Approximate values from a learned model for known or invented materials.

When tungsten incorporated on the tantalum sublattice (W_Ta) in K3TaSe4 (potassium tantalum selenide) [Pnma] is calculated with ML-r2SCAN+rVV10 with HSE06 band edges (remark: further charges may be stable), the charge-state transition level (+/0) referenced to the VBM is 1.67 eV. When amorphous Si0.71Ta0.29O1.46N0.46 is calculated with ML-HSE06 hybrid DFT (remark: a learned potential made the glass), the estimated bandgap energy with band tails included is 3.47 eV. When Ba4In2Te2Se5 [P4/mbm] is calculated with ML-HSE06+D3 (remark: without LO-TO splitting), the highest optical phonon frequency at Γ is 245 1/cm. When an In(101) contact to monolayer BiOI is calculated with ML-r2SCAN+rVV10 with HSE06 band edges (remark: this method failed a lab check), the n-type barrier height is -0.44 eV. We ran ML-r2SCAN and r2SCAN+rVV10 on RbY2InS4 (rubidium yttrium indium sulfide) [P-6m2] and found that its optical permittivity ε_opt is 5.68. We ran ML-r2SCAN+D3 on amorphous Te77Si23 (remark: a learned potential made the glass) and found that its estimated band gap excluding tail states is 1.20 eV. We ran ML-r2SCAN meta-GGA on the Ni3Zr–a-HfSiO4 interface, with 4.5 O/nm² at the interface (remark: a learned potential made the glass) and found that its work of separation W_sep without relaxation is 2.23 J m-2. When amorphous ZnO-Ta2O5-WO3 (23.5 mol% Ta2O5 and 14.8 mol% WO3, balance ZnO) is calculated with ML-r2SCAN+rVV10 (remark: a learned potential made the glass), the dens. is 6.83 g cm⁻³.